Surrogate-model predictions for possibly hypothetical materials.

crystal  symmetry  system  functional  remark  result
a-Si₀.₇₇Al₀.₁₂Ca₀.₁₁Ox  -  -  ML-r2SCAN with HSE06's shift  a learned potential made the glass; this method failed a lab check  predicted Tauc gap 7.04 eV
O-terminated diamond(100)/Hf₅Si₃ interface  -  -  ML-r2SCAN with HSE06 band edges  this method failed a lab check  electron barrier 2.95 eV
CrSeBr  #216  -  ML-HSE06 hybrid DFT  -  predicted band gap 1.78 eV
DyGaO3  Pnma  -  ML-r2SCAN+rVV10  -  electron effective mass 0.41 electron masses
rubidium magnesium manganese chloride Rb₃Mg₂MnCl₉  #164  -  ML-r2SCAN+rVV10  -  bulk modulus 37.4 GPa
aluminum tin phosphide Al₁₄SnP  #38  -  ML-r2SCAN meta-GGA  -  formation energy 0.05 eV per atom
chromium vanadium oxide Cr₂V₂O₇  #2  -  ML-r2SCAN+U  -  bulk modulus 201 GPa
cobalt tin germanide CoSn₂Ge  #64  (221) facet  ML-r2SCAN meta-GGA  -  work function 4.35 eV